Values estimated by a neural network for materials that may not exist (not first-principles results)

[ML-r²SCAN] PdLa5Au6 in Cmmm: estimated E_gap = 0.0 eV